Machine-learning estimates for known or invented materials:

At the ML-r²SCAN+rVV10 level, Vac_Nb (q = 0) in NbTi₂Se₇ (space group C2/m, no. 12) (Nb-rich) shows a change of net moment of 0.0 μB.